ML estimates for possibly hypothetical materials (not calculations).

Compound  Symmetry  Case  Method  Remark  Result
Fe0.64B0.29Ta0.07 amorphous alloy  -  -  ML-r2SCAN meta-GGA  a learned potential made the glass  formation energy -0.03 eV/atom
SbCrAsO6  C2, monoclinic  -  ML-HSE06 hybrid DFT  -  electronic permittivity 4.71
Co3Ag8Sn3P2S16  P1  Ag migration by the vacancy mechanism, charge: 1, path: the easiest  ML-HSE06 on a learned potential's paths  -  migration barrier 0.46 eV
trigonal magnesium bromide (0001) on a tetragonal hafnium oxide (100) substrate  -  -  ML-r2SCAN+rVV10 with HSE06 band edges  -  valence offset (film less substrate) -1.14 eV
Sr5Sb4S  I4/mmm, tetragonal  (001) facet  ML-r2SCAN meta-GGA  -  adsorption energy of O by r2SCAN 0.12 eV
AgBiTeSe  Pnma, orthorhombic  -  ML-r2SCAN+rVV10  -  estimated band gap 0.82 eV
amorphous Si66Ca34 oxynitride with 5% N  -  -  ML-r2SCAN+rVV10  a learned potential made the glass  formation energy -3.02 eV/atom
Ta4Al2C  Fd-3m, cubic  (111) facet  ML-RPBE  -  adsorption energy of Cl by RPBE -2.30 eV
R-3 ZnSnF6(01-12) on P-42m AgIn5Se8(001)  -  -  ML-r2SCAN+rVV10 with HSE06 band edges  -  valence offset (film less substrate) -5.66 eV
KH2PO4  I-42d, tetragonal  -  ML-r2SCAN meta-GGA  -  hole mass 13.7 m_e
amorphous beryllium titanate on silicon  -  -  ML-r2SCAN with hybrid band edges  a learned potential made the glass; this method failed a lab check  electron barrier 0.40 eV
Y3Mg3IrPt2  P-62m  -  ML-r2SCAN meta-GGA  -  shear modulus 30.4 GPa
RbLaNb4O12  Pmc21, orthorhombic  -  ML-HSE06 hybrid DFT  -  estimated band gap 3.74 eV
Cu3Se2O  Cc, monoclinic  -  ML-r2SCAN meta-GGA  -  plasma frequency 2.63 eV
Sr3(PO4)2  R-3m  Cl on O's site  ML-HSE06 hybrid DFT  further charges may be stable  transition level above valence band (+1/0) 4.99 eV
Sr4N2HBr  R-3m, rhombohedral  temp. 300 K  ML-r2SCAN meta-GGA  -  isotopically pure lattice thermal conductivity 3.6 W/(m K)
Pna21 LiB3O5(100) on R-3c Al2O3(0001)  -  -  ML-r2SCAN+rVV10 with HSE06 band edges  -  valence offset (film less substrate) -1.17 eV
Sr3InSiSn5Pd3Rh2  P-4m2, tetragonal  -  ML-r2SCAN meta-GGA  -  energy of formation -0.65 eV per atom
a-Y0.54Si0.42Al0.04O1.71  -  -  ML-HSE06 hybrid DFT  a learned potential made the glass  estimated gap with tail states 5.61 eV
AgCuHgGeS4  I-4, tetragonal  lithium substitutional on mercury, at the allowed chemical potentials that minimize its formation energy  ML-r2SCAN with HSE06 band edges  further charges may be stable  formation energy with Fermi level in mid gap 0.30 eV
amorphous La90Hf10 oxynitride with 16% N  -  -  ML-r2SCAN meta-GGA  a learned potential made the glass  static dielectric constant 26.9
amorphous Hf56Fe35Nb9 oxide  -  -  ML-r2SCAN+rVV10  a learned potential made the glass  density 7.80 g/cm³
amorphous niobium hafnium zirconium titanium oxynitride (Nb0.54Hf0.19Zr0.13Ti0.14O1.305N0.643)  -  -  ML-r2SCAN+rVV10  a learned potential made the glass  formation energy -2.57 eV/atom
AlSb/In0.875Al0.125As0.9375Sb0.0625 on GaSb(001)  -  -  ML-HSE06+SOC  this method failed a lab check  hole barrier from the first layer into the second 0.18 eV